# Machine-learning estimates for possibly hypothetical materials (not calculations)

formula	symmetry	case	method	result
rock-salt LiI (110)/cubic La$_{2}$O$_{3}$ (110)	-	-	ML-r²SCAN+rVV10 with HSE06 band edges	E$_{c}$(LiI) - E$_{c}$(La$_{2}$O$_{3}$) 0.83 eV
Ba2Ag3Sn	Pmc21	-	ML-r²SCAN	reflectivity (550 nm) 53.6 %
tetragonal Mo$_{5}$B$_{6}$	I-42m, #121	-	ML-r²SCAN	absorption cross section per unit volume of a small sphere in water from 700 to 1350 nm 2.96 μm²/μm³
orthorhombic RhAu$_{2}$Zn$_{8}$	Immm, #71	-	ML-r²SCAN	predicted SOC-corrected band gap 0.00 eV
tetragonal Nb$_{2}$Ru$_{3}$AuSi$_{4}$	P-4m2, #115	-	ML-r²SCAN	Poisson's ratio 0.343
monoclinic LiY$_{2}$ZnAg$_{2}$PbAu$_{6}$	C2/m, #12	-	ML-r²SCAN	imaginary dielectric function ε$_{2}$ (interband only) at 0.5 eV 95
MgCdSi2As4	I-4	-	ML-r²SCAN	maximum longitudinal piezoelectric voltage coefficient 9 mV m/N
rhombohedral Li$_{6}$ZrO$_{6}$	R-3m, #166	-	ML-r²SCAN	cohesive energy per atom 4.69 eV atom⁻¹
tetragonal LaAlAg$_{2}$	P4/mmm, #123	-	ML-r²SCAN	imaginary dielectric function ε$_{2}$ (interband only) at 0.5 eV 49
triclinic C$_{6}$H$_{6}$Sb$_{4}$O$_{8}$	P-1, #2	-	ML-HSE	predicted SOC-corrected band gap 3.75 eV
cubic LiMg$_{3}$SiS$_{3}$	I-43m, #217	neutral point defect V$_{S}$	ML-r²SCAN	vacancy-induced Δμ$_{tot}$ -0.004 Bohr magnetons
tetragonal CaLa$_{2}$Se$_{2}$F$_{4}$	I4/mmm, #139	-	ML-r²SCAN	minimum lattice thermal conductivity 0.86 W m⁻¹ K⁻¹